Estimates for ideal, clean interfaces

With ML-estimated r2SCAN+rVV10, we obtain for a hexagonal PtSb(10-10)/tetragonal NbRu(110) junction a separation work of 3.01 J/m^2.

With ML-estimated r2SCAN+rVV10, we obtain for a MoSi2-type OsAl2(001)/pyrochlore Gd2Ti2O7(100) junction a separation work of 1.69 J/m^2.

With ML-estimated r2SCAN+rVV10, we obtain for a W5Si3-type V5Si3(100)/body-centered cubic Ta(100) junction a separation work of 5.76 J/m^2.

With ML-estimated r2SCAN+rVV10, we obtain for a pyrite-type PdAs2(111)/cubic GaSb(111)A junction (remark: this method failed a lab check: work of separation) a separation work of 1.47 J/m^2.